# Approximate values from a learned model for possibly hypothetical materials

ML-r2SCAN run on cubic Y2Tc2O7 [No. 227], at 300 kelvin finished: isotopically pure lattice thermal conductivity = 4.0 W/(m K)
ML-r2SCAN run on orthorhombic Cs2ZnSiO4 [No. 36] finished: energy of formation = -2.29 eV/atom